Q: What does ML-r2SCAN+U shifted to the HSE06 gap give for orthorhombic ZnMn2(PO4)2 (Amm2, No. 38)?
A: The ideal solar cell efficiency η (thickness L = 0.5 μm, direct absorption) is 0.1 %.

Task: estimate the ML-r2SCAN+rVV10 shifted to the HSE06 gap result for monoclinic RbKSe5 (Cm, No. 8).
Answer: ideal solar cell efficiency η (thickness L = 0.5 μm, direct absorption) 25.1 %

Q: What does ML-r2SCAN shifted to the HSE06 gap give for tetragonal Dy4Si2O7S3 (I4_1/amd, No. 141)?
A: The ideal solar cell efficiency η (thickness L = 0.5 μm, direct absorption) is 0.0 %.

Q: What does ML-r2SCAN shifted to the HSE06 gap+SOC give for cubic Ca4Al6PoS12 (I-43m, No. 217)?
A: The ideal solar cell efficiency η (thickness L = 0.5 μm, direct absorption) is 1.6 %.

Q: What does ML-r2SCAN+rVV10 shifted to the HSE06 gap give for rhombohedral SrSn3Br8 (R-3m, No. 166)?
A: The ideal solar cell efficiency η (thickness L = 0.5 μm, direct absorption) is 1.8 %.

Q: What does ML-r2SCAN+rVV10 shifted to the HSE06 gap give for trigonal CaZn2(LaO3)2 (P-3, No. 147)?
A: The ideal solar cell efficiency η (thickness L = 0.5 μm, direct absorption) is 0.1 %.

Q: What does ML-r2SCAN+rVV10 shifted to the HSE06 gap give for tetragonal C8H9InSc (I-4, No. 82)?
A: The ideal solar cell efficiency η (thickness L = 0.5 μm, direct absorption) is 1.5 %.

Task: estimate the ML-r2SCAN shifted to the HSE06 gap result for cubic Li9NO3 (Pm-3m, No. 221).
Answer: ideal solar cell efficiency η (thickness L = 0.5 μm, direct absorption) 0.4 %